Approximate values from a learned model for real and hypothetical materials:

Formula & Symmetry & Method & Formation enthalpy with spin-orbit coupling [eV/atom] \\
\hline
TlCdMoF₆ & P-31c, #163 & ML-r2SCAN+U & -2.47 \\
ordered GeTe₀.₇₅S₀.₂₅ & P2/c, #13 & ML-r2SCAN+rVV10 & -0.05 \\